Surrogate-model predictions

β-Si3N4, Hf_Si substitutional defect adjacent to one P atom in place of a host N atom
functional: ML-HSE06
binding energy of the neutral pair: -0.22 eV

cuprite (Cu2O), Ga at a site normally held by Cu immediately neighbouring the Mg_Cu substitutional defect
functional: ML-estimated HSE06
binding energy (positive if they attract) (Fermi level at the valence band's top): -1.68 eV

beta-Ga2O3, Zr on the Ga site next to a Cr_i interstitial
functional: surrogate HSE06
energy released by the reaction Zr_Ga(+1) + Cr_i(0) → Zr_Ga–Cr_i(+1): 0.15 eV

4H-SiC, V_C-Li_i pair
functional: estimated HSE06
binding energy (positive if they attract) (between neutral defects): 2.78 eV

monoclinic HfO2, interstitial Fe beside substitutional Ca on the Hf sublattice
functional: surrogate HSE06
binding energy, neutral complex from neutral partners: 5.02 eV

rock-salt MgO, Sr_Mg-V_Mg pair
functional: surrogate HSE06
binding energy associated with Sr_Mg(+1) + v_Mg(+1) → Sr_Mg–v_Mg(+2): 1.23 eV

rutile TiO2, W on Ti's site next to interstitial N
functional: estimated HSE06
binding energy of the complex formed via W_Ti(+2) + N_i(+3) → W_Ti–N_i(+5): 0.04 eV

alpha-quartz SiO2, V_O defect immediately neighbouring Sr at a site normally held by Si
functional: ML-predicted HSE06
complex binding energy, Sr_Si(-1) + v_O(0) → Sr_Si–v_O(-1): 3.43 eV

Hf0.5Zr0.5O2 in hafnia's polar orthorhombic form, with Hf and Zr in alternate (001) planes, Si on the O site paired with a Sr atom occupying a Zr site
functional: ML-estimated HSE06
pair binding energy at total charge +2: 2.08 eV

rutile GeO2, lutetium substituting for germanium next to a Sn_Ge substitution
functional: ML-HSE06
reaction energy gain for Lu_Ge(-1) + Sn_Ge(0) → Lu_Ge–Sn_Ge(-1): -0.06 eV

hexagonal La2O3, nearest-neighbor pair of an extra, interstitial hydrogen atom and an O_La substitution
functional: ML-predicted HSE06
binding energy with the Fermi level at the conduction band's bottom: 0.19 eV

monoclinic ZrO2, vacant O site and Na occupying one Zr site on neighbouring sites
functional: ML-HSE06
energy gain upon Na_Zr(-1) + v_O(+2) → Na_Zr–v_O(+1): 1.33 eV